ML estimates

ML-r²SCAN+U predicts that Cr4 Mo3 O15 in R3 has a modulus of rigidity (G) of 47.6 GPa.
ML-DFT (r2SCAN) predicts that F6 Mg1 Na1 Sc1 in P-31c has a modulus of rigidity (G) of 26.6 GPa.
ML-r²SCAN+D4 gives Ni1 Te14 Zr7 in P4bm a modulus of rigidity (G) of 21.2 GPa.
ML-DFT (r2SCAN) gives Cu1 Ga2 Mg1 Y4 in R-3m a modulus of rigidity (G) of 35.9 GPa.
ML-r²SCAN+rVV10 gives Cr1 I2 O1 V1 in Pm a modulus of rigidity (G) of 15.3 GPa.
ML-DFT (r2SCAN) predicts that Mn3 Nb2 Ta1 in Pmma has a modulus of rigidity (G) of 110 GPa.
ML-DFT (r2SCAN) predicts that Ag1 Co4 Sc5 in P4/mmm has a modulus of rigidity (G) of 56 GPa.
ML-DFT (r2SCAN) gives In1 Lu1 V1 in P-62m a modulus of rigidity (G) of 44.7 GPa.
ML-r²SCAN+rVV10 gives Si4 Ta1 Zr5 in P4/m a modulus of rigidity (G) of 107 GPa.
ML-DFT (r2SCAN) gives Ag1 Au6 Bi1 in P4/mmm a modulus of rigidity (G) of 14.0 GPa.
ML-DFT (r2SCAN) gives Al2 Ca1 Pt1 in Cmcm a modulus of rigidity (G) of 43.5 GPa.
ML-r²SCAN+rVV10 gives In3AlBi4 in I-42m a modulus of rigidity (G) of 17.6 GPa.
ML-DFT (r2SCAN) predicts that Bi1 Ga1 Mg6 in Amm2 has a modulus of rigidity (G) of 14.2 GPa.
ML-r²SCAN+U gives Al2 Fe1 Ga1 O6 in Cmc21 a modulus of rigidity (G) of 90 GPa.
ML-r²SCAN+U predicts that Cu1 Fe1 La2 Mo6 in P21/c has a modulus of rigidity (G) of 39.6 GPa.
ML-DFT (r2SCAN) predicts that K3La3PuO8 in R-3m has a modulus of rigidity (G) of 32.8 GPa.
ML-DFT (r2SCAN) gives Al1 Ni4 Ti3 in P4/mmm a modulus of rigidity (G) of 51 GPa.
ML-r²SCAN+rVV10 predicts that Hg2 In5 Li4 Na4 Te16 V1 in P-1 has a modulus of rigidity (G) of 8.3 GPa.
ML-DFT (r2SCAN) gives Fe1 Ni16 Pd3 Pt3 Y1 in P-6m2 a modulus of rigidity (G) of 76 GPa.
ML-DFT (r2SCAN) predicts that Al24 Fe12 Ga7 Ru4 Ti1 in R-3m has a modulus of rigidity (G) of 87 GPa.
ML-r²SCAN+U gives Co4 F10 K1 Na7 O8 P2 in P-1 a modulus of rigidity (G) of 29.4 GPa.
ML-DFT (r2SCAN) predicts that Be35 Nb1 O36 in P1 has a modulus of rigidity (G) of 128 GPa.
ML-DFT (r2SCAN) predicts that Al1 Cu2 Sc2 in P4/mbm has a modulus of rigidity (G) of 41.1 GPa.
ML-DFT (r2SCAN) gives B2 Be1 Na2 O5 in P21 a modulus of rigidity (G) of 37.3 GPa.
ML-DFT (r2SCAN) predicts that Ga5 Hg5 Ho3 Ru3 in Cmcm has a modulus of rigidity (G) of 35.3 GPa.
ML-r²SCAN+rVV10 predicts that Bi1 Cu1 Se1 in C2/m has a modulus of rigidity (G) of 11.1 GPa.
ML-DFT (r2SCAN) predicts that Hf1 Mo2 O8 in C2/m has a modulus of rigidity (G) of 22.0 GPa.
ML-DFT (r2SCAN) gives O7 Pd2 Y2 in P3m1 a modulus of rigidity (G) of 82 GPa.
ML-DFT (r2SCAN) gives Ba1 F8 Pb1 Zn2 in I-4 a modulus of rigidity (G) of 14.9 GPa.
ML-DFT (r2SCAN) gives Cr1 Mo5 V2 in Pbam a modulus of rigidity (G) of 105 GPa.
ML-r²SCAN+rVV10 gives Bi2WO7 in Cm a modulus of rigidity (G) of 44.6 GPa.
ML-DFT (r2SCAN) predicts that Ge1 Ru5 Ta4 in P4/mmm has a modulus of rigidity (G) of 75 GPa.